Estimated by a model fitted to DFT

## ZrTe3(001) grown on trigonal GeO2(10-11)
ML-estimated r²SCAN+rVV10 results
remark: this method failed a lab check: work of separation
ideal work of separation (W_sep): 0.4 J/m²

## P-3m1 MgI2(0001) on Pnma BaCu2Se2(100)
ML-estimated r²SCAN+rVV10 results
ideal work of separation (W_sep): 0.3 J/m²

## YB12(111) grown on CoSn2(110)
ML-estimated r²SCAN+rVV10 results
ideal work of separation (W_sep): 2.8 J/m²

## TaB2(0001) grown on hexagonal GaN(0001)B
ML-estimated r²SCAN+rVV10 results
remark: this method failed a lab check: work of separation
ideal work of separation (W_sep): 4.4 J/m²

## CuTe(001) grown on ZrNi3(10-10)
ML-estimated r²SCAN+rVV10 results
ideal work of separation (W_sep): 1.6 J/m²

## Ti5Al2C3(0001) grown on Pm(0001)
ML-estimated r²SCAN+rVV10 results
ideal work of separation (W_sep): 2.9 J/m²

## Im-3 IrSb3(110) on R-3m KErTe2(10-14)
ML-estimated r²SCAN+rVV10 results
ideal work of separation (W_sep): 0.8 J/m²

## MgPd(111) grown on HfSi(001)
ML-estimated r²SCAN+rVV10 results
ideal work of separation (W_sep): 3 J/m²

## Mo2C(101) grown on V3Sb(111)
ML-estimated r²SCAN+rVV10 results
ideal work of separation (W_sep): 5.2 J/m²

## Mo(110) grown on ZrPtGe(100)
ML-estimated r²SCAN+rVV10 results
ideal work of separation (W_sep): 4 J/m²

## CoSi(110) grown on Au(111)
ML-estimated r²SCAN+rVV10 results
ideal work of separation (W_sep): 2.5 J/m²

## Fe4N(100) grown on Si(100)
ML-estimated r²SCAN+rVV10 results
remark: this method failed a lab check: work of separation
ideal work of separation (W_sep): 4.4 J/m²

## RuAs2(010) grown on V2O5(001)
ML-estimated r²SCAN+rVV10 results
ideal work of separation (W_sep): 0.8 J/m²

## CaMg2Sb2(0001) grown on AlP(111)A
ML-estimated r²SCAN+rVV10 results
ideal work of separation (W_sep): 1.2 J/m²

## TmIn3(111) grown on SmRh(111)
ML-estimated r²SCAN+rVV10 results
ideal work of separation (W_sep): 2.6 J/m²

## I-42d CuAlS2(110) on F-43m AlSb(110)
ML-estimated r²SCAN+rVV10 results
ideal work of separation (W_sep): 0.5 J/m²

## Fm-3m Co2MnSi(111) on P41212 TeO2(110)
ML-estimated r²SCAN+rVV10 results
remark: this method failed a lab check: work of separation
ideal work of separation (W_sep): 2.4 J/m²

## Pbam Bi2Al4O9(010) on P4/nmm BiOBr(001)
ML-estimated r²SCAN+rVV10 results
ideal work of separation (W_sep): 0.2 J/m²

## Ce(111) on Al2O3(11−20) (corundum structure)
ML-estimated r²SCAN+rVV10 results
remark: this method failed a lab check: a work of adhesion's change between two substrates
separation work: 1.8 J/m²

## bcc W(100) grown on hexagonal C(0001)
ML-estimated r²SCAN+rVV10 results
ideal work of separation (W_sep): 1.7 J/m²

## Ag2SO4(111) grown on RuSi(110)
ML-estimated r²SCAN+rVV10 results
ideal work of separation (W_sep): 1.6 J/m²

## Pb(001)/La-terminated La2SiO5(010) (X1 oxyorthosilicate type)
ML-estimated r²SCAN+rVV10 results
remark: this method failed a lab check: a work of adhesion's change between two substrates
separation work: 0.5 J/m²

## Nb3Pt(100) grown on LaGa2(0001)
ML-estimated r²SCAN+rVV10 results
ideal work of separation (W_sep): 3.5 J/m²

## Nb(110)/LiYF4(112) (scheelite type)
ML-estimated r²SCAN+rVV10 results
remark: this method failed a lab check: a work of adhesion's change between two substrates
separation work: 0.8 J/m²